Approximate values: calculated results with some random noise added.

The approximate HSE06 result for the (+/-) thermodynamic transition level above the valence band edge of a complex of an oxygen interstitial and hafnium replacing gallium in beta-Ga₂O₃ is about 2.08 eV.
For Zn on Sn's site next to Zn on Sn's site in rutile SnO2 (P42/mnm) (remark: Zn_Sn–Zn_Sn(-4) may not be converged), we find the approximate HSE06 (3-/4-) thermodynamic transition level above the valence band edge to be 3.1 eV.
We report the approximate PBE0 (+/0) thermodynamic transition level above the valence band edge for a complex of nitrogen replacing oxygen and lanthanum replacing hafnium in tetragonal HfSiO₄ (I4₁/amd) (remark: La_Hf–N_O(+1) has rearranged away from the named sites; the host may rearrange around La_Hf–N_O(+1)) as 2.1 eV.
The entry for C on O's site next to interstitial F in monoclinic HfO2 (P21/c) (remark: C_O–F_i(+3) can rearrange into a lower defect; C_O–F_i(+1) can rearrange into a lower defect; C_O–F_i can rearrange into a lower defect) records the approximate HSE06 (3+/+) thermodynamic transition level above the valence band edge as about 3.21 eV.
Approximate r2SCAN predicts the (0/2-) thermodynamic transition level above the valence band edge for interstitial O in β-Si3N4 (P63/m) (remark: the host may rearrange around O_i(-2)) to be 1.81 eV.
Modelling a complex of a vacant nitrogen site and magnesium replacing silicon in β-Si₃N₄ with approximate HSE06, one finds that the (2-/3-) thermodynamic transition level above the valence band edge is 4.9 eV.
Note on a complex of a vacant gallium site and iron replacing gallium in GaN: (+/0) thermodynamic transition level above the valence band edge with approximate r2SCAN is about 0.24 eV.
